# A fitted model's guesses for real and hypothetical materials

| formula | theory | remark | static dielectric constant |
|---|---|---|---|
| a-LaNbScOx (La:Nb:Sc = 52:44:4) | ML-r²SCAN | a learned potential made the glass | 22.7 |
| amorphous Si75La19B6 oxynitride with 20% N | ML-r²SCAN | a learned potential made the glass | 8.4 |
| a-In–Ge–Se (21 at.% In, 28 at.% Ge and 51 at.% Se) | ML-r²SCAN | a learned potential made the glass | 23.0 |
| a-B-Si-Nb-O-N (cation ratio B:Si:Nb = 37:33:30, N/(N+O) = 0.24) | ML-r²SCAN | a learned potential made the glass | 8.5 |
| a-Hf-B-O-N (cation ratio Hf:B = 67:33, N/(N+O) = 0.18) | ML-r²SCAN | a learned potential made the glass | 15.7 |
| a-Si–As–Se (42 at.% Si, 17 at.% As and 41 at.% Se) | ML-r²SCAN | a learned potential made the glass | 8.5 |
| a-Al-Mg-Zr-Sr-O-N (cation ratio Al:Mg:Zr:Sr = 42:29:15:14, N/(N+O) = 0.58) | ML-r²SCAN | a learned potential made the glass | 13.3 |
| a-SiLaNbOx (Si:La:Nb = 68:27:5) | ML-r²SCAN | a learned potential made the glass | 9.1 |
| amorphous calcium oxide | ML-r²SCAN | a learned potential made the glass | 13.6 |
| amorphous Si83Hf12Ni5 oxynitride with 48% N | ML-r²SCAN | a learned potential made the glass | 7.8 |
| amorphous Ga69Si31 oxynitride with 35% N | ML-r²SCAN | a learned potential made the glass | 10.2 |
| a-SiAlBOx (Si:Al:B = 51:41:8) | ML-r²SCAN | a learned potential made the glass | 5.11 |
| amorphous Sb39Si17Se39S5 | ML-r²SCAN | a learned potential made the glass | 16.5 |
| a-ZrYSiOx (Zr:Y:Si = 66:29:5) | ML-r²SCAN | a learned potential made the glass | 21.4 |
| amorphous Si94B6 oxynitride with 48% N | ML-r²SCAN | a learned potential made the glass | 5.88 |
| amorphous Ti51Si49 oxide | ML-r²SCAN | a learned potential made the glass | 9.7 |